Predictions of a model fitted to DFT for known or invented materials

[ML-r2SCAN meta-GGA] Mo₃Re/Al₂O₃ (remark: a learned potential made the glass): ideal work of separation with unrelaxed surfaces = 2.36 J/m²
[ML-r²SCAN with HSE06 band edges] Bi₂Si₂O₇ (space group C2/m), N_O center, in the growth environment that most promotes this defect (remark: further charges may be stable): defect formation enthalpy with the Fermi energy at midgap = 2.34 eV
[ML-r²SCAN with HSE06's shift] amorphous Hf50B33Ca11Ba6 oxynitride with 30% N (remark: a learned potential made the glass; this method failed a lab check): estimated optical gap E_opt from Tauc extrapolation = 4.00 eV
[ML-r2SCAN meta-GGA] Mg₂CoAuF₁₂ (space group I4̄m2): modulus of rigidity = 27.4 GPa
[ML-r²SCAN+rVV10] MgIn2SiAs4 (space group I-42m), (001) surface, from the bulk band edges: ionization potential = 4.95 eV
[ML-r²SCAN+rVV10] amorphous Si23As13La16Zr48 (remark: a learned potential made the glass): formation energy = -0.73 eV per atom
[ML-r2SCAN meta-GGA] amorphous Si₀.₇₇Al₀.₁₄Ti₀.₀₉O₀.₉₈₅N₀.₆₃ (remark: a learned potential made the glass): formation energy = -2.14 eV per atom
[ML-r2SCAN meta-GGA] Zr3Se (space group Pnma), (111) surface: specific surface energy = 1.52 J/m²
[ML-r²SCAN+rVV10 with HSE06 band edges] monolayer GaSe on TiTe2 (remark: this method failed a lab check): E_c − E_F at the interface = 1.58 eV
[ML-r2SCAN meta-GGA] Sr₂Ni₃ (110) surface (space group Cmce): vacuum work function = 2.50 eV
[ML-r2SCAN meta-GGA] Ti₂AlC/Si(001), with segregated Al: γ_int = 0.10 J/m²
[ML-r²SCAN+rVV10] tetragonal PrOCl(001)/cubic PbTe(100) (remark: this method failed a lab check): work of separation W_sep = 0.31 J/m²
[ML-r2SCAN meta-GGA] VPd₂/ZnSe(110): γ_int = 0.88 J/m²
[ML-HSE06 + spin-orbit coupling] In0.375Ga0.625As/In0.25Ga0.75As0.625P0.375 on AlSb(001) (remark: this method failed a lab check): CBM of In₀.₂₅Ga₀.₇₅As₀.₆₂₅P₀.₃₇₅ relative to In₀.₃₇₅Ga₀.₆₂₅As = 0.20 eV
[ML-HSE06 + spin-orbit coupling] junction between InP and Hg₀.₆₈₇₅Cd₀.₃₁₂₅S, coherently strained to (001)-oriented InP (remark: this method failed a lab check): VBM of InP relative to Hg₀.₆₈₇₅Cd₀.₃₁₂₅S = 0.25 eV
[ML-r²SCAN+U] FeINO₆ (space group Cmme): hole effective mass m_p* = 6.5 m₀